Provenance: each value below was estimated by a machine-learned model emulating the named method, and none was calculated or measured. Some random noise has been added.

This section concerns the Pt(001)/Re-ended rhenium diboride-type ReB2(0001) junction incorporating 8.0 atoms of B per square nanometre (remark: this method has passed no lab check, and failed one on pairs that react), whose work of separation (relaxed separated slabs minus the joined interface, per unit area, with the impurity on its preferred side) in surrogate r2SCAN+rVV10 is about 4.91 J/m2.
Within the surrogate r2SCAN approximation, the relaxed interfacial work of separation for Tl(0001) in contact with Ti2N(110) (anti-rutile structure) across an interface containing Ti impurities at 1.1e15 cm⁻² (remark: not checked against measurements) takes the value 2.2 J/m2.
The surrogate r2SCAN prediction for the interfacial work of separation (both surfaces relaxed, impurity retained by the one that binds it more strongly) of the In(101)/VSi-ended V3Si(001) (A15 structure) boundary decorated with C at 1.08 monolayer coverage (remark: not checked against measurements) is 0.7 J/m².
The value we adopt for the surrogate r2SCAN+rVV10 film-substrate work of separation (including relaxation, with the impurity remaining on the surface where it is more stable) of Ag(111) in contact with Mo-ended A15-type Mo3Si(001) across an interface containing 4.2 atoms of S per square nanometre (remark: this method has passed no lab check, and failed one on pairs that react) is about 1.0 J/m2.
Modelling the Ni(111)/AlF3(11-20) (rhombohedral trifluoride structure) boundary decorated with S impurities at 1.4e15 cm⁻² (remark: not checked against measurements) with surrogate r2SCAN, one finds that the interfacial work of separation (both surfaces relaxed, impurity retained by the one that binds it more strongly) is about 0.0 J/m2.
Our surrogate r2SCAN estimate of the work of adhesion (energy per area to part the interface into relaxed surfaces, leaving the impurity where the energy is lower) for Rh(001) on spinel-type ZnGa2O4(001) with 13.0 atoms of H per square nanometre trapped beneath the film (remark: not checked against measurements) is 0.4 J/m².
Surrogate r2SCAN puts the film-substrate work of separation (including relaxation, with the impurity remaining on the surface where it is more stable) for Cu(111) bonded to TiO2(110) (rutile structure) with B at a dose of 1.2e15 cm^-2 in between (remark: not checked against measurements) at 0.8 J/m².
We report the surrogate r2SCAN relaxed separation energy per unit area for Ce(001) on anti-CdI2-type Ta2C(01-12) with 4.4 atoms/nm² of F between them (remark: not checked against measurements) as 2.3 J/m².
If you need the relaxed work of adhesion for lithium metasilicate-type Li2SiO3(100) covered first with 7.0e14 atoms/cm² of H and then with Au(001) (remark: not checked against measurements), surrogate r2SCAN gives 0.4 J/m2.
Turning to the Au(001)/Al-ended Nb2AlC(0001) (211 MAX structure) interface with B at 0.67 monolayer coverage (remark: not checked against measurements), the surrogate r2SCAN relaxed separation work (lower of the values for leaving the impurity on the film or on the substrate) amounts to about 1.4 J/m2.
We report the surrogate r2SCAN+rVV10 interfacial work of separation (both surfaces relaxed, impurity retained by the one that binds it more strongly) for the Cu(111)/TaN-ended TaN(11-21) (ε-TaN structure) interface with 12.9 Cl atoms per square nanometre (remark: this method has passed no lab check, and failed one on pairs that react) as about 2.0 J/m².
Method: surrogate r2SCAN; property: relaxed work of separation (cost per unit area of detaching the film, with the impurity on the more favourable face); structure: the Cu(001)/TiC(110) (rock salt structure) interface after the addition of an amount of H equivalent to 0.92 ML (remark: not checked against measurements); value: 1.39 J/m².
The entry for Pb(001)/WSi2(110) (molybdenum disilicide structure) with B at 1.08 monolayer coverage between film and substrate (remark: not checked against measurements) records the surrogate r2SCAN work of separation after relaxation as 0.88 J/m2.
The surrogate r2SCAN value of the separation energy per unit area (after relaxation, impurity kept on the side that minimizes the energy) for Co(0001) in contact with ScPO4(100) (zircon structure) across an interface containing S at 11.8 atoms per nm² (remark: not checked against measurements) is 0.0 J/m².
[surrogate r2SCAN] The relaxed separation work for Ru(0001) on La2SiO5(-101) (X1 oxyorthosilicate structure) with Cl at an areal density of 6.9 nm^-2 between them (remark: not checked against measurements) is 0.5 J/m2.
What does surrogate r2SCAN give for the relaxed work of separation of a film of Sn(100) on SrO(110) (rock salt structure) with P at 9.8 atoms per nm² at the interface (remark: not checked against measurements)? 0.2 J/m2.
